Cu3Au(111) on a BeO(11−20) substrate was studied in ML-r2SCAN+rVV10 with HSE06 band edges, where its n-SBH equals 5.30 eV.
Co(0001) on a SrO(001) substrate was studied in ML-r2SCAN+rVV10 with HSE06 band edges, where its n-SBH equals 2.28 eV.
Within ML-r2SCAN+rVV10 with HSE06 band edges, Co(0001) on a layered boron nitride-type BN(0001) substrate is found to have an n-SBH of 3.26 eV.
Pt(111) on a Zr-terminated CaZrO3(010) substrate was studied in ML-r2SCAN+rVV10 with HSE06 band edges, where its n-SBH equals 3.05 eV.
Within ML-r2SCAN+rVV10 with HSE06 band edges, La(111) on a KMgF3(110) substrate is found to have an n-SBH of 2.18 eV.
Within ML-r2SCAN+rVV10 with HSE06 band edges, In(101) on a Si2N2O(110) substrate is found to have an n-SBH of 4.10 eV.
Within ML-r2SCAN+rVV10 with HSE06 band edges, Re(0001) on a KCl(001) substrate is found to have an n-SBH of 2.78 eV.
Within ML-r2SCAN+rVV10 with HSE06 band edges, Ag(111) on BeO(10−10) (wurtzite structure) is found to have an n-SBH of 5.25 eV.
Zr(0001) on a rutile-type TiO2(100) substrate was studied in ML-r2SCAN+rVV10 with HSE06 band edges, where its n-SBH equals 0.31 eV.
Mg(0001) on a SnO2-terminated BaSnO3(001) substrate was studied in ML-r2SCAN+rVV10 with HSE06 band edges, where its n-SBH equals -0.74 eV.
Fe(110) on a B2O3(01−11) substrate was studied in ML-r2SCAN+rVV10 with HSE06 band edges, where its n-SBH equals 3.29 eV.
Within ML-r2SCAN+rVV10 with HSE06 band edges, Pt(111) on a LiTaO3(10−10) substrate is found to have an n-SBH of 2.26 eV.
Within ML-r2SCAN+rVV10 with HSE06 band edges, Pt(001) on a Li3PO4(110) substrate is found to have an n-SBH of 5.22 eV.
Na(110) on a SrO(001) substrate was studied in ML-r2SCAN+rVV10 with HSE06 band edges, where its n-SBH equals 1.42 eV.
Within ML-r2SCAN+rVV10 with HSE06 band edges, Ni(111) on a ZnF2(110) substrate is found to have an n-SBH of 1.69 eV.
K(110) on a SnO2(100) substrate was studied in ML-r2SCAN+rVV10 with HSE06 band edges, where its n-SBH equals -0.74 eV.
Within ML-r2SCAN+rVV10 with HSE06 band edges, Ni(001) on a Zr-terminated CaZrO3(010) substrate is found to have an n-SBH of 2.39 eV.
Within ML-r2SCAN+rVV10 with HSE06 band edges, Pt3Sn(111) on a B2O3(01−11) substrate is found to have an n-SBH of 3.78 eV.
Within ML-r2SCAN+rVV10 with HSE06 band edges, Zn(0001) on a baddeleyite-type HfO2(111) substrate is found to have an n-SBH of 1.50 eV.
Pt(001) on a CaTiO3(001) substrate was studied in ML-r2SCAN+rVV10 with HSE06 band edges, where its n-SBH equals 0.82 eV.
Li(110) on a WO3(001) substrate was studied in ML-r2SCAN+rVV10 with HSE06 band edges, where its n-SBH equals 0.03 eV.
Within ML-r2SCAN+rVV10 with HSE06 band edges, W(110) on a Li3PO4(010) substrate is found to have an n-SBH of 3.84 eV.
Within ML-r2SCAN+rVV10 with HSE06 band edges, CuAu(101) on a ThO2(110) substrate is found to have an n-SBH of 3.58 eV.
Co(0001) on a Mg-terminated KMgF3(001) substrate was studied in ML-r2SCAN+rVV10 with HSE06 band edges, where its n-SBH equals 4.77 eV.
Within ML-r2SCAN+rVV10 with HSE06 band edges, NiAl(110) on a Nb2O5(100) substrate is found to have an n-SBH of 0.36 eV.
La(111) on a ZnO(11−20) substrate was studied in ML-r2SCAN+rVV10 with HSE06 band edges, where its n-SBH equals -0.25 eV.
Within ML-r2SCAN+rVV10 with HSE06 band edges, Al(001) on Sc2Si2O7(111) (thortveitite structure) is found to have an n-SBH of 1.60 eV.
CuZn(110) on a Li-terminated LiAlO2(101) substrate was studied in ML-r2SCAN+rVV10 with HSE06 band edges, where its n-SBH equals 2.87 eV.
Pb(111) on Li3PO4(110) (lithiophosphate structure) was studied in ML-r2SCAN+rVV10 with HSE06 band edges, where its n-SBH equals 4.71 eV.
Within ML-r2SCAN+rVV10 with HSE06 band edges, Ir(001) on an YTaO4(−111) substrate is found to have an n-SBH of 2.42 eV.
Ti(0001) on ZrO2(−111) (baddeleyite structure) was studied in ML-r2SCAN+rVV10 with HSE06 band edges, where its n-SBH equals 1.03 eV.
Ni(001) on a LaAlO3(11−20) substrate was studied in ML-r2SCAN+rVV10 with HSE06 band edges, where its n-SBH equals 1.64 eV.